Within ML-DFT-r2SCAN, CaCu2F8 in I422 is found to have an effective mass of conduction electrons within the a–b plane of 7 m_e.